Au2GeLaZn [I-4m2] by ML-r2SCAN meta-GGA → cohesive energy per atom with spin-orbit coupling (SOC) 3.9 eV per atom
B2F2O3Sr [P31m] by ML-r2SCAN meta-GGA → mh (∥ ab) 5 m0
Cu7Ge2Zr2 [C2/m] by ML-r2SCAN meta-GGA → solar absorptivity of the opaque material 42 %
Be3CdHgSe5 [Immm] by ML-r2SCAN meta-GGA → net magnetization 0.00 μB/atom
CaPt4Ta2 [I4/mmm] by ML-r2SCAN meta-GGA → minimum unscreened plasma frequency 3.4 eV
CsMn2As2O7Cl [Pma2] by ML-r²SCAN+U shifted to the HSE06 gap → refractive index along the c axis at 589 nm 1.7
BaAgTaSe4 [Pnnm] by ML-r²SCAN+rVV10 → maximum phonon wavenumber 301 cm⁻¹
Ba3Al2Sb2Pb6I30 [R-3m] by ML-r²SCAN+SOC → valence-band spin-splitting energy 0.0 meV
La2NbO5 [P42/m] by ML-r2SCAN meta-GGA → mean atomic volume 15 A^3/atom
AlPtTaO6 [Pnc2] by ML-r2SCAN meta-GGA → volumetric mass density 8.8 g cm⁻³
CaYRh [P4/nmm] by ML-r2SCAN meta-GGA → absorption cross section per particle volume (C_abs/V) for a small sphere immersed in water, 700 to 1350 nm 6.1 μm²/μm³
HgMgSSe [P3m1] by ML-r²SCAN+rVV10 and r²SCAN → energy-harvesting figure of merit FOM_max 2.6 GPa
Cl12K4SbTl [P4/mmm] by ML-r²SCAN+rVV10 → volumetric mass density 3.0 g cm⁻³
Cu3HgNi6PdS12Zr [P4mm] by ML-r2SCAN meta-GGA → optical reflectivity R at 450 nm 37 %
MnNi4 [Immm] by ML-r2SCAN meta-GGA → optical reflectivity R at 450 nm 59 %
C8H40N4O16P4 [P21/c] by ML-r²SCAN+rVV10 and r²SCAN → m*_pol (electron) 1.3 m0